Values estimated by a neural network for possibly hypothetical materials:

Calculations on Si0.94B0.06O0.24N1.16 glass with ML-r2SCAN with HSE06's shift (remark: a learned potential made the glass; this method failed a lab check) yield an estimated band gap energy by the Tauc method of 4.61 eV.

With ML-r2SCAN with HSE06's shift, we obtain for Sn0.44Al0.34B0.22O0.88N0.56 glass (remark: a learned potential made the glass; this method failed a lab check) an estimated band gap energy by the Tauc method of 2.84 eV.

Calculations on amorphous Si67Ba19Lu10Al4 oxynitride with 17% N with ML-r2SCAN with HSE06's shift (remark: a learned potential made the glass; this method failed a lab check) yield an estimated band gap energy by the Tauc method of 5.38 eV.

Calculations on B2O3-TiO2 glass (molar ratio 51.5:48.5) with ML-r2SCAN with HSE06's shift (remark: a learned potential made the glass; this method failed a lab check) yield an estimated band gap energy by the Tauc method of 4.52 eV.

With ML-r2SCAN with HSE06's shift, we obtain for Si0.64Al0.36O0.32N glass (remark: a learned potential made the glass; this method failed a lab check) an estimated band gap energy by the Tauc method of 4.73 eV.

With ML-r2SCAN with HSE06's shift, we obtain for GeO2-Y2O3-BaO glass (molar ratio 68.3:22:9.8) (remark: a learned potential made the glass; this method failed a lab check) an estimated band gap energy by the Tauc method of 4.85 eV.

With ML-r2SCAN with HSE06's shift, we obtain for Se38As27Ge23S12 glass (remark: a learned potential made the glass; this method failed a lab check) an estimated band gap energy by the Tauc method of 1.41 eV.

With ML-r2SCAN with HSE06's shift, we obtain for B0.68Si0.32O0.66N0.66 glass (remark: a learned potential made the glass; this method failed a lab check) an estimated band gap energy by the Tauc method of 4.87 eV.

With ML-r2SCAN with HSE06's shift, we obtain for Ga0.56Hf0.44O0.76N0.64 glass (remark: a learned potential made the glass; this method failed a lab check) an estimated band gap energy by the Tauc method of 3.29 eV.

Calculations on amorphous Si62La23C15 oxide with ML-r2SCAN with HSE06's shift (remark: a learned potential made the glass; this method failed a lab check) yield an estimated band gap energy by the Tauc method of 6.44 eV.

With ML-r2SCAN with HSE06's shift, we obtain for HfO2/Ga2O3-doped SiO2 glass (10.4 mol% HfO2 and 3.6 mol% Ga2O3) (remark: a learned potential made the glass; this method failed a lab check) an estimated band gap energy by the Tauc method of 6.43 eV.

With ML-r2SCAN with HSE06's shift, we obtain for Ta2O5-TiO2-GeO2 glass (molar ratio 52.7:24.4:22.9) (remark: a learned potential made the glass; this method failed a lab check) an estimated band gap energy by the Tauc method of 4.52 eV.

Calculations on BaO-doped Ta2O5 glass (21.4 mol% BaO) with ML-r2SCAN with HSE06's shift (remark: a learned potential made the glass; this method failed a lab check) yield an estimated band gap energy by the Tauc method of 4.69 eV.

Calculations on Nb0.66Si0.34O0.93N0.93 glass with ML-r2SCAN with HSE06's shift (remark: a learned potential made the glass; this method failed a lab check) yield an estimated band gap energy by the Tauc method of 3.06 eV.

Calculations on Al2O3-SiO2-BaO glass (molar ratio 27.4:42:30.6) with ML-r2SCAN with HSE06's shift (remark: a learned potential made the glass; this method failed a lab check) yield an estimated band gap energy by the Tauc method of 6.03 eV.

Calculations on S36Sb32Te32 glass with ML-r2SCAN with HSE06's shift (remark: a learned potential made the glass; this method failed a lab check) yield an estimated band gap energy by the Tauc method of 0.90 eV.

With ML-r2SCAN with HSE06's shift, we obtain for amorphous Zr30Te70 (remark: a learned potential made the glass; this method failed a lab check) an estimated band gap energy by the Tauc method of 1.16 eV.

Calculations on As20Hf50Mg30 glass with ML-r2SCAN with HSE06's shift (remark: a learned potential made the glass; this method failed a lab check) yield an estimated band gap energy by the Tauc method of 2.56 eV.

With ML-r2SCAN with HSE06's shift, we obtain for amorphous Ge19Si6S38Te37 (remark: a learned potential made the glass; this method failed a lab check) an estimated band gap energy by the Tauc method of 0.93 eV.

With ML-r2SCAN with HSE06's shift, we obtain for Se44Ge28S28 glass (remark: a learned potential made the glass; this method failed a lab check) an estimated band gap energy by the Tauc method of 1.91 eV.

Calculations on Bi2O3-PbO-TiO2 glass (molar ratio 29.9:40.3:29.9) with ML-r2SCAN with HSE06's shift (remark: a learned potential made the glass; this method failed a lab check) yield an estimated band gap energy by the Tauc method of 3.20 eV.

With ML-r2SCAN with HSE06's shift, we obtain for Te52Mg26S22 glass (remark: a learned potential made the glass; this method failed a lab check) an estimated band gap energy by the Tauc method of 1.12 eV.

Calculations on Na2O-P2O5-MgO glass (molar ratio 68.2:13.6:18.2) with ML-r2SCAN with HSE06's shift (remark: a learned potential made the glass; this method failed a lab check) yield an estimated band gap energy by the Tauc method of 4.03 eV.

Calculations on ZnO-doped ZrO2 glass (23 mol% ZnO) with ML-r2SCAN with HSE06's shift (remark: a learned potential made the glass; this method failed a lab check) yield an estimated band gap energy by the Tauc method of 5.05 eV.